# Estimates from a network trained on simulations for possibly hypothetical materials (not simulated directly)

Formula  Functional  Remark  Electron barrier [eV]
single-layer BiOI on a VTe2 electrode  ML-r2SCAN+rVV10 with HSE06 band edges  this method failed a lab check  0.05
single-layer α-In2Se3 (octahedral In down) on a ZrN(100) electrode  ML-r2SCAN+rVV10 with HSE06 band edges  this method failed a lab check  -0.46